Machine-learning estimates, not calculations

Calculations on I4/mmm Ca4Sb2O(001) on P-3m1 La2O2Se(01-11) with surrogate r²SCAN+rVV10 yield a work of separation of 0.5 J/m².
With surrogate r²SCAN+rVV10, we obtain for aluminum nitride (11-20) on tin niobate (100) a work of separation of 1.2 J/m².
Calculations on calcium sulfide (100) on tin(IV) fluoride (001) with surrogate r²SCAN+rVV10 yield a work of separation of 0.6 J/m².
With surrogate r²SCAN+rVV10, we obtain for magnesium (0001) on yttrium platinum antimonide (110) (remark: this method failed a lab check: work of separation) a work of separation of 1.5 J/m².
Calculations on Cmcm ScGe(111) on Pnma LaCrO3(100) with surrogate r²SCAN+rVV10 (remark: this method failed a lab check: work of separation) yield a work of separation of 2.1 J/m².
Calculations on Cu3Au (111)/scheelite-structured calcium tungstate (001) with surrogate r²SCAN+rVV10 (remark: this method failed a lab check: a work of adhesion's change between two substrates) yield a work of separation of 0.5 J/m².
With surrogate r²SCAN+rVV10, we obtain for nickel (100) on Y2BiO2 (103) a work of separation of 2.2 J/m².
Calculations on Fddd TiSi2(010) on F-43m InP(111)A with surrogate r²SCAN+rVV10 (remark: this method failed a lab check: work of separation) yield a work of separation of 1.6 J/m².
Calculations on AlInAs2 (112) [zincblende (110)] on sodium bromide (110) with surrogate r²SCAN+rVV10 yield a work of separation of 0.7 J/m².
With surrogate r²SCAN+rVV10, we obtain for P6/mmm AlB2(10-12) on I41/amd Mo2N(001) a work of separation of 3.4 J/m².
Calculations on rhodium (100) on NbIr (100) with surrogate r²SCAN+rVV10 yield a work of separation of 5.2 J/m².
With surrogate r²SCAN+rVV10, we obtain for Fm-3m Ir2P(110) on P6/mmm CoSn(10-10) a work of separation of 3.3 J/m².
Calculations on HoRh (111) on Nb3Pt (111) with surrogate r²SCAN+rVV10 yield a work of separation of 4.2 J/m².
Calculations on chromium antimonide (10-10) on strontium sulfide (100) with surrogate r²SCAN+rVV10 (remark: this method failed a lab check: work of separation) yield a work of separation of 0.3 J/m².
Calculations on Hf5Ge3 (10-11) on arsenic (0001) with surrogate r²SCAN+rVV10 yield a work of separation of 2.1 J/m².
With surrogate r²SCAN+rVV10, we obtain for PdGa (110) on YPd3 (111) a work of separation of 2.9 J/m².